Estimates, from a fitted model

Columns: ML-estimated effective electron mass [m₀]; ML-estimated characteristic Debye temperature [K]; ML-estimated formation energy [eV/atom]; ML-estimated microhardness [GPa]; ML-estimated band gap energy [eV]
GeC is 0.376 740 0.12 24.4 2.58
Cs₄Te₇ is 0.464 120 -0.78 0.90 0.94
Ta₂Eu₃O₈ is 0.98 360 -3.39 8.2 2.06
In₅AgO₈ (Fd-3m) is 0.231 360 -1.70 7.5 2.65
Ga7Cl6 is 0.471 190 -0.91 0.77 2.88
In₀.₃₆Ga₀.₆₄Sb is 0.0234 240 -0.18 3.45 0.44
HgKTe is 0.147 130 -0.65 0.58 1.03
Cd₁.₄₅In₁.₁Sn₀.₄₂₃Pt₀.₀₂₇O₄ is 0.193 370 -1.66 6.8 2.79
NaBr₀.₆I₀.₄ is 0.321 190 -1.70 0.163 5.92
BeSiAs₂ is 0.378 460 -0.29 9.9 1.70
Rb₅GeAs₃ is 0.281 150 -0.52 1.41 0.95
HgIn2O4 is 0.182 300 -1.51 5.7 2.37
Pb₀.₃Sn₀.₇Se is 0.083 200 -0.45 0.57 0.28
Ga₆Cl₁₁ is 0.98 160 -1.31 0.69 4.79
Rb2SiSe3 is 0.98 150 -1.17 1.00 2.71
Ca6InSb5 is 0.336 240 -1.02 2.54 0.94